Estimates, from a fitted model

For each compound: ML-estimated atomic volume Ω [Å³]; ML-estimated thermal conductivity [W/(cm K)]
F5H8O2Ti (No. 62), 9.10 0.0170
FFeKNaO4P, 13.08 0.0194
F12SnZr2, 13.38 0.0227
AgCeP2S6 (No. 14), 22.2 0.0119
H4MnN2O6, 10.39 0.0141
Rb6AlAs3, 36.2 0.0060
Yb0.1La0.9, 38.0 0.086
Nb2CdPdSe7, 22.6 0.0160
As2Co2F11, 13.54 0.0159
Cu2SiTi, 13.07 0.201
As5Na3S18Zr2, 23.7 0.0109
ClO7Sb5, 17.81 0.0142
TmCd0.5Au0.5, 23.3 0.215
Na3NdO6Rh2, 11.89 0.0289
Zn0.97Co0.03VO3 (No. 63), 13.38 0.0373
MgP0.1O1.15Sb, 18.92 0.0301
MnH6C5Br3O, 15.00 0.0189
NdH7CSe2NO8, 11.14 0.0090
O9SeTe9Zn3 (No. 2), 20.4 0.0124
As4O19Sn6W, 14.54 0.0227
Rb2InH2Cl5O, 23.8 0.0059
Fe2O4S, 12.40 0.0249
GaLiTe4, 29.2 0.0107
Dy2F5O3RbSe, 15.57 0.0126
CSc3Sn, 18.32 0.217
Gd0.17Sm0.83ScO3, 12.77 0.0225
LuOs3P2, 14.92 0.094
FeH6NO8V2, 9.83 0.0160
As0.02Ge4.98Ir3La2, 18.77 0.0352
ZnCu2Se2, 18.47 0.0135
CaY2Ta2N6, 13.51 0.0316
CdCsSbTe3, 38.1 0.00370